These calculated values have been blurred a little, so none is exact

* 4H-carborundum, Be–F defect pair (BeSi–FC): approximate HSE06 charge-state transition level (+/−) referenced to the VBM 2.25 eV
* wurtzite gallium mononitride, C–F defect pair (CN–FN): approximate HSE06 charge-state transition level (2+/+) referenced to the VBM -0.33 eV
* diamond cubic Si (Fd-3m), P on Si's site next to interstitial Ni: approximate HSE06 charge-state transition level (+/0) referenced to the VBM 0.95 eV
* wurtzite AlN (P63mc), Hf on Al's site next to interstitial N: approximate HSE06 charge-state transition level (2+/+) referenced to the VBM 0.88 eV